Estimated by a model fitted to DFT

| compound | space group | case | method | remark | result |
|---|---|---|---|---|---|
| wurtzite AlN | - | O at an interstitial site and Mn on the Al sublattice side by side | surrogate HSE06 | - | binding energy (positive if they attract) (Mn_Al(+2) + O_i(0) → Mn_Al–O_i(+2)) 0.43 eV |
| monoclinic HfO2 | - | extra, interstitial N atom beside La substituting for Hf | estimated HSE06 | shallow levels aren't counted | -1/-2 ionization level above the VBM 2.87 eV |
| diamond cubic Si | - | Pt_Si-Cl_i complex | ML-predicted HSE06 | - | binding energy when E_F lies at mid-gap 0.96 eV |
| cubic GaP | - | substitutional Te on the P site with F on the P sublattice as its nearest neighbour | ML-predicted HSE06 | - | stabilization energy of the pair in F_P(+2) + Te_P(+1) → F_P–Te_P(+3) -0.4 eV |
| zinc-blende InP | F-43m | O on the P sublattice as a nearest neighbour of an extra Mn atom between lattice sites | estimated HSE06 | - | fixed-charge binding energy (q = 0) 0.75 eV |
| SiC | F-43m | -1 state of F_Si + V_Si complex, 3C | estimated HSE06 | - | kinetic barrier to long-range diffusion 5.33 eV |
| bulk 2H-WS2 | - | nearest-neighbour configuration of Hf substituting for W and one O atom in place of a host S atom | surrogate HSE06 | shallow levels aren't counted | ε(-1/-2) − E_V 0.64 eV |
| ZrO2 | - | Zr-site Hf with an adjacent Zr vacancy, q = -4, tetragonal | ML-predicted r2SCAN | - | migration enthalpy 3.24 eV |
| diamond | - | Ca_C–V_C pair with charge +2 | ML-estimated r2SCAN | - | hopping barrier for long-range diffusion 8.54 eV |
| GaAs | - | O_int with charge 0, zinc-blende | ML-estimated r2SCAN | - | long-range migration barrier 1.82 eV |
| beta-Ga2O3 | - | first-neighbour pair formed by O substituting for Ga and one Mo atom in place of a host Ga atom | surrogate HSE06 | shallow levels aren't counted | transition level above valence band (+3/+2) 1.52 eV |
| α-quartz SiO2 | - | Al on Si's site next to Se on O's site | estimated HSE06 | - | binding energy (Fermi level at mid-gap) 0.15 eV |
| bixbyite Y2O3 | - | one Na atom in place of a host Y atom with the Al-on-Y substitution as its nearest neighbour | ML-predicted HSE06 | - | binding energy (positive if they attract) (Al_Y(+1) + Na_Y(0) → Al_Y–Na_Y(+1)) 1.21 eV |
| YOF | - | interstitially diffusing Fe in the +3 charge state, rhombohedral | ML-r2SCAN | - | migration enthalpy 2.12 eV |
| β-Si3N4 | - | Cd at a site normally held by Si with Zn occupying one Si site as its nearest neighbour | estimated HSE06 | - | fixed-charge binding energy (q = -2) -0.01 eV |
| α-Al2O3 | - | nearest-neighbor pair of a P_Al substitution and bromine replacing an oxygen atom | ML-predicted HSE06 | - | binding energy (positive if they attract) (Br_O(+1) + P_Al(0) → Br_O–P_Al(+1)) 0.82 eV |
| wurtzite GaN | - | Mo interstitial, q = 0 | ML-predicted HSE06 | - | rate-limiting migration barrier 2.08 eV |
| hexagonal La2O3 | - | +2 state of Sn_int | estimated r2SCAN | - | migration enthalpy 1.24 eV |
| bixbyite In2O3 | - | Li on In's site next to interstitial Mn | ML-HSE06 | shallow levels aren't counted | location of ε(+2/+1) above the valence band edge 1.09 eV |
| rutile TiO2 | - | Mg_Ti-Mo_Ti pair | estimated HSE06 | shallow levels aren't counted | transition level above valence band (-1/-2) 3.04 eV |
| α-quartz GeO2 | - | complex of carbon on the oxygen site and a sodium interstitial | estimated HSE06 | shallow levels aren't counted | ε(+2/+1) − E_V 1.75 eV |
| wurtzite ZnO | - | nearest-neighbor pair of phosphorus replacing an oxygen atom and a hafnium atom occupying a zinc site | ML-estimated HSE06 | - | binding energy (positive if they attract) (Hf_Zn(+2) + P_O(-1) → Hf_Zn–P_O(+1)) 1.2 eV |
| bulk 2H-MoS2 | - | complex of titanium at a molybdenum site and an extra, interstitial nickel atom | ML-HSE06 | shallow levels aren't counted | 0/-1 level, VBM-referenced 0.34 eV |
| fluorite CaF2 | - | one Sr atom in place of a host Ca atom directly beside one O atom in an interstitial position | estimated HSE06 | - | neutral complex dissociation energy 0.33 eV |
| zircon-type HfSiO4 | - | Zr_Hf substitution paired with Zr in place of one Si atom | ML-HSE06 | - | binding energy associated with Zr_Hf(0) + Zr_Si(+1) → Zr_Hf–Zr_Si(+1) 0.16 eV |
| Sc2O3 | Ia-3 | N_i with charge -1, bixbyite | surrogate r2SCAN | - | diffusion barrier 1.51 eV |
| cubic BN | - | C on B's site next to K on B's site | ML-predicted HSE06 | - | reaction energy gain for C_B(+1) + K_B(-1) → C_B–K_B(0) 1.69 eV |
| rutile SnO2 | P42/mnm | Si_Sn substitutional defect next to the Mn interstitial | estimated HSE06 | shallow levels aren't counted | ε(+4/+3) measured down from the conduction band edge 2.26 eV |
| Ge-I | - | nearest-neighbour configuration of Te on the Ge sublattice and an extra Cl atom between lattice sites | ML-predicted HSE06 | - | binding energy of the +3 complex -0.48 eV |
| ZrSiO4 | I41/amd | interstitial Sb atoms [+1], zircon-type | surrogate HSE06 | - | kinetic barrier to long-range diffusion 0.58 eV |
| Hf0.5Zr0.5O2 in hafnia's polar orthorhombic form, with Hf and Zr in alternate (001) planes | - | Y at a site normally held by Zr adjacent to substitutional As on the Hf site | surrogate HSE06 | - | binding energy (positive if they attract) (As_Hf(-1) + Y_Zr(-1) → As_Hf–Y_Zr(-2)) 0.05 eV |
| crystalline InGaZnO4, with Ga and Zn ordered in rows | - | first-neighbour pair formed by the Be-on-Zn substitution and a single W atom replacing In | ML-estimated HSE06 | shallow levels aren't counted | transition level above valence band (+3/+2) 2.09 eV |